Machine-learning estimates, not calculations

Compound; Space group; System; Method; Stabilization energy of the pair in Cd_C(-1) + O_C(+2) → Cd_C–O_C(+1) [eV]
4H-SiC; P63mc; O_C substitution beside cadmium replacing a carbon atom; surrogate HSE06; 1.86